Neural-network predictions:

| Crystal | Symmetry | Case | Functional | Remark | Result |
|---|---|---|---|---|---|
| Fe3Au9Na | C2/m | (001) surface plane | ML-RPBE | - | energy of nitrogen adsorption with the revised Perdew–Burke–Ernzerhof (RPBE) functional 2.05 eV |
| ordered In0.5Al0.5N | Pmc21 | silicon atom occupying an aluminum lattice site | ML-HSE06 | further charges may be stable | (1+/0) defect level above the top of the valence band 2.45 eV |
| I-42d AgGaS2(101) on Pm-3m ScAl3(100) | - | - | ML-r2SCAN+rVV10 | this method failed a lab check | work of separation 1.59 J/m² |
| amorphous Si96Li4 oxide | - | - | ML-r2SCAN+rVV10 | a learned potential made the glass | mass per unit volume 2.22 g/cc |
| ScCaGe2 | Amm2 | - | ML-r²SCAN | - | ΔEf -0.73 eV per atom |
| ZnAl12Ca2O21 | Cmcm | - | ML-r²SCAN | - | optical permittivity ε_opt 3.00 |
| BaIn6O4(AsO4)4 | P-1 | - | ML-r²SCAN | - | K0 94 GPa |
| monolayer WSSe (Se side down) on V(110) | - | - | ML-r2SCAN+rVV10 with HSE06 band edges | this method failed a lab check | n-type Schottky barrier height 0.96 eV |